According to ML-r2SCAN+rVV10, RbAgSb4 (C2, no. 5) has a shear elastic modulus of 9.5 GPa.